SeNiO2 in No. 12; ML-r2SCAN+U; splitting between the top valence band and the next same-spin band 0.28 eV
Tl3MoH3Ru2Br18 in No. 44; ML-r2SCAN+U+rVV10; splitting between the top valence band and the next same-spin band 0.05 eV
Sr2Fe3(SeO3)6 in No. 14; ML-r2SCAN+U; splitting between the top valence band and the next same-spin band 0.00 eV
KRb4Eu2AlP4 in Cm; ML-r2SCAN+rVV10; splitting between the top valence band and the next same-spin band 0.01 eV